Approximate values: calculated results with some random noise added.

System: Ba0.5Ca0.5SnO3/Y0.5Bi0.5ScO3 on GdScO3(001); functional: approximate dielectric-dependent hybrid with spin–orbit coupling; valence band offset ΔEv (positive if lower in the second layer): -1.7 eV.
The metastable trap depth Ec − Et (-/2-) that approximate HSE06 assigns to an interstitial H atom paired with an interstitial H atom in baddeleyite (ZrO2) is 1.92 eV.
Based on approximate HSE06, the 3D migration barrier for Ag_{i} migration in zincblende BN (q=0, unpaired electrons: 1) is estimated at about 2.3 eV.
Within the approximate HSE06 approximation, the trap level Et − Ev (+/0) for S-site F paired with S-site C in 2H-MoS2 (remark: at or just beyond a band edge in HSE06) takes the value 0.4 eV.
The approximate HSE06 number for the (0 0 1) in-plane migration barrier of As_{i} migration in bulk 2H-MoS2 (q=0, unpaired electrons: 1) (remark: r2SCAN's barrier changed by -0.16 eV from the smaller supercell to the larger, so it may not be converged in the cell's size; By r2SCAN's final energies the form with 3 unpaired electrons is 0.04 eV lower, but its own barrier failed a test) is 0.16 eV.
In approximate r²SCAN+rVV10 with HSE06 band edges, the conduction band offset ΔEc (positive if lower in the bottom layer) associated with monolayer MgI2 stacked on monolayer WSi2N4 is about 0.5 eV.
The approximate r²SCAN with HSE06 band edges number for the Schottky barrier Φn of Sc3Si5 on Si(110), with segregated Pd (remark: this method failed its lab check) is 0.55 eV.
Here the valence band offset ΔEv (positive if lower in the top layer) for monolayer SnO stacked on monolayer phosphorene (remark: this method failed a lab check: barrier for holes) is given by approximate r²SCAN+rVV10 with HSE06 band edges as 0.58 eV.
Within approximate HSE06, the trap depth Ec − Et (2+/0) for F on O's site next to Sn on In's site in InGaZnO4 (P2/m, an ordered alloy) (remark: at or just beyond a band edge in HSE06) comes to -0.34 eV.
